ML-r²SCAN+rVV10 with HSE06 band edges gives Ta(110) on SrO(110) (rock salt structure) an electron Schottky barrier of 0.53 eV.
ML-r²SCAN+rVV10 with HSE06 band edges gives the lead (001)/Zr-terminated strontium zirconate (101) (orthorhombic perovskite type) interface an electron Schottky barrier of 1.96 eV.
ML-r²SCAN+rVV10 with HSE06 band edges gives the gallium (010)/strontium fluoride (111) (fluorite type) interface an electron Schottky barrier of 3.47 eV.
ML-r²SCAN+rVV10 with HSE06 band edges gives the magnesium (0001)/titanium dioxide (110) (brookite structure) interface an electron Schottky barrier of 0.24 eV.
ML-r²SCAN+rVV10 with HSE06 band edges gives Bi(0001) on Sr-ended SrZrO3(010) (orthorhombic perovskite structure) an electron Schottky barrier of 3.04 eV.
ML-r²SCAN+rVV10 with HSE06 band edges gives the palladium (001)/yttrium phosphate (100) (zircon type) interface an electron Schottky barrier of 4.22 eV.
ML-r²SCAN+rVV10 with HSE06 band edges gives Al(111) on ZnTiO3(0001) (ilmenite structure) an electron Schottky barrier of 0.95 eV.
ML-r²SCAN+rVV10 with HSE06 band edges gives Pb(111) on MgAl2O4(001) (spinel structure) an electron Schottky barrier of 3.11 eV.
ML-r²SCAN+rVV10 with HSE06 band edges gives the indium (101)/Ti-terminated lead titanate (100) (tetragonal perovskite type) interface an electron Schottky barrier of 0.61 eV.
ML-r²SCAN+rVV10 with HSE06 band edges predicts that the palladium (001)/yttrium orthosilicate (001) (X2 oxyorthosilicate type) interface has an electron Schottky barrier of 3.92 eV.
ML-r²SCAN+rVV10 with HSE06 band edges predicts that Sb(0001) on HfGeO4(001) (scheelite structure) has an electron Schottky barrier of 1.89 eV.
ML-r²SCAN+rVV10 with HSE06 band edges predicts that the thallium (0001)/calcium oxide (001) (rock salt type) interface has an electron Schottky barrier of 2.72 eV.
ML-r²SCAN+rVV10 with HSE06 band edges predicts that In(101) on LiCl(001) (rock salt structure) has an electron Schottky barrier of 3.65 eV.
ML-r²SCAN+rVV10 with HSE06 band edges predicts that the osmium (0001)/vanadium pentoxide (001) (shcherbinaite type) interface has an electron Schottky barrier of 0.47 eV.
ML-r²SCAN+rVV10 with HSE06 band edges gives the CuPd (110)/zinc tungstate (010) (wolframite type) interface an electron Schottky barrier of 0.89 eV.
ML-r²SCAN+rVV10 with HSE06 band edges gives the copper (111)/boron oxide (01−11) (trigonal boria type) interface an electron Schottky barrier of 3.23 eV.